Estimates, from a fitted model

For each compound: ML-estimated thermal expansion coefficient [10⁻⁶/K]; ML-estimated modulus of rigidity [GPa]
Ge2IrSe: 9.3 54
Li3Br0.97Cl0.03O: 25.6 35.9
Fe2N0.65Li0.0135Na0.2565: 15.4 63
Fe2Ni3Si3O12: 7.7 83
Lu2NbH11: 15.9 39.6
CuSrSb2: 17.3 23.9
GaAg3S3: 13.1 12.2
PdSn2Ba2O8: 8.9 39.9
Cr2LiO4: 11.0 59
Au3Na: 21.6 24.9
CaFeSbO5: 8.6 58
BaIn2GeSe6: 11.2 16.6
Fe3NdCa4O10: 10.2 59
La4Ni2.95V0.05O9.78: 13.1 61
Ba0.04Pb0.96O1.968: 5.0 45.8
ordered Cd0.2Mg0.8Se0.8S0.2 (Imm2, #44): 5.3 16.7